# Output of a DFT surrogate for possibly hypothetical materials (not calculations)

ML-r²SCAN+rVV10 run on P14H10O4Se2 [C2/c] finished: hole effective mass m_h* = 2.39 m₀
ML-r²SCAN+rVV10 run on MgCr2In2Se7 [Pnma] finished: hole effective mass m_h* = 1.53 m₀
ML-r²SCAN+rVV10 run on KRbIn2Cl8 [I-4] finished: hole effective mass m_h* = 9.2 m₀
ML-r²SCAN+rVV10 run on Cd2BrCl3 [Pm] finished: hole effective mass m_h* = 1.95 m₀
ML-r²SCAN run on Y2Mn3Te3O18 [R-3c] finished: hole effective mass m_h* = 7.6 m₀
ML-r²SCAN+rVV10, averaged at 300 K run on K2CdGeS4 [Pmn21] finished: average hole effective mass = 1.74 m₀
ML-r²SCAN+rVV10 run on BaScAg3HgSe5 [P3m1] finished: hole effective mass m_h* = 0.63 m₀
ML-r²SCAN run on SrThO2I [P21/m] finished: hole effective mass m_h* = 4.4 m₀
ML-r²SCAN run on Rb6Sr5Cu3N12O40 [P-1] finished: hole effective mass m_h* = 28.0 m₀
ML-r²SCAN+rVV10 run on C14H12CdN4O5S2 [C2/c] finished: hole effective mass m_h* = 8.3 m₀
ML-HSE06 with spin-orbit coupling where it matters, averaged at 300 K, over all directions run on AgGe(NH3)I3 [Cc], carriers: holes finished: avg. m_h* at the HSE06 level = 0.59 m₀
ML-HSE06 + SOC run on YAcTe3 [Fmm2] finished: hole effective mass m_h* = 0.43 m₀
ML-r²SCAN+rVV10 run on Ge2TeS2 [Cc] finished: hole effective mass m_h* = 1.48 m₀
ML-r²SCAN+U run on NaY2NbTe6 [R-3] finished: hole effective mass m_h* = 0.52 m₀
ML-r²SCAN+rVV10 run on CuInI2Br2 [C2] finished: hole effective mass m_h* = 2.25 m₀
ML-r²SCAN run on BaO2·8H2O [C2/c] finished: hole effective mass m_h* = 18.7 m₀
ML-r²SCAN+rVV10 run on C16H17FN2O3 [P4/mmm] finished: hole effective mass m_h* = 8.1 m₀
ML-r²SCAN run on TlMgGaO3 [P63mc] finished: hole effective mass m_h* = 1.69 m₀
ML-r²SCAN+U run on AgNiF4 [P21/c] finished: hole effective mass m_h* = 5.7 m₀
ML-r²SCAN run on H4CSe2N6O [P212121] finished: hole effective mass m_h* = 5.6 m₀
ML-r²SCAN run on Ba4SrTa2Sn11O21 [Pm] finished: hole effective mass m_h* = 1.20 m₀
ML-r²SCAN+U run on Ca3Fe2Sn4O14 [Cm] finished: hole effective mass m_h* = 6.4 m₀
ML-r²SCAN run on Na2HAsO3 [P21/c] finished: hole effective mass m_h* = 7.7 m₀
ML-HSE06 with spin-orbit coupling where it matters, averaged at 300 K, over all directions run on RbAl(SeO4)2 [P-3] finished: avg. m_h* at the HSE06 level = 3.4 m₀
ML-r²SCAN run on K2SO3 (potassium sulfite) [P-3m1] finished: hole effective mass m_h* = 5.5 m₀
ML-r²SCAN, without spin-orbit coupling, averaged at 300 K, over all directions run on Sr4MgNiB4O12 [P-1] finished: average hole effective mass = 12.8 m₀
ML-r²SCAN run on RbFrNa2Li12Si4O16 [I4/m] finished: hole effective mass m_h* = 4.8 m₀
ML-r²SCAN+rVV10 run on Zn2MnAs2 [Cmc21] finished: hole effective mass m_h* = 0.57 m₀
ML-r²SCAN run on Li5NbO4 [P21/m] finished: hole effective mass m_h* = 1.72 m₀
ML-r²SCAN+U run on MnTiO4 [Cmcm] finished: hole effective mass m_h* = 2.29 m₀
ML-r²SCAN+rVV10 run on C10H14N8O5 [Pmmn] finished: hole effective mass m_h* = 6.4 m₀
ML-r²SCAN+rVV10 run on C5H9NO6P2Tc [P-1] finished: hole effective mass m_h* = 22.7 m₀